Estimates, from a fitted model

compound | ML-estimated bandgap [electron volts]
Ba₅Al₄Te₄S₇: 2.88
NiC₁.₉B₀.₁S₂N₂: 2.44
Mn₂.₇₆Ni₀.₂₄As₂O₈: 3.51
Rb2HgGe3Se8: 2.15
BI₀.₀₈N₀.₉₂ (space group P6₃mc, #186): 5.06
TlFe₂Se₃: 0.53
LaBa₆ClO₇: 4.29
BiB₀.₉₆N₀.₀₄O₃: 3.24
Li₄.₁₉Pr₀.₈₁WO₆: 3.84
Li₀.₀₆Ag₀.₉₄GaGeSe₄: 2.00
Tl₃Sb₁.₉Bi₀.₁Cl₉: 2.82
Pt₀.₆₁Ba₀.₃₉Se₂: 1.17
Li0.29Zn0.8Ge1.2Ga0.71N3: 3.17
Cs₂NaGd₀.₂La₀.₈Br₆: 5.10
LiAlO₃: 5.22
In₃Ga₄P₇: 2.01
Mn₄N₂Cl₃: 2.72
SrGa₂Se₄ (strontium selenogallate): 2.93
Cs2Cd0.36Zn5.64S7: 3.47
ErFeCuS₃ (space group Pnma, #62): 1.27
SrBeHg2GeTe6: 0.83
Sn₀.₈Si₀.₂SbTe₃: 0.45
Er₂HfS₅ (space group Pnma, #62): 1.56
GeSe₀.₄S₀.₆: 1.39
Zn₃B₂S₆: 3.39
Gd₂Pd₂O₇: 1.56
Y₀.₉₅La₀.₀₅Cu₃Te₃: 0.33
MgSc1.99Bi0.01Se4: 2.25
La₁.₅₃Ca₂.₄₇Bi₃ (space group I4̄3d, #220): 0.04
Dy₂V₂Te₉I: 0.36
Li2MnS0.12Se1.88: 2.72
Tl1.54Ga0.46Se3: 1.32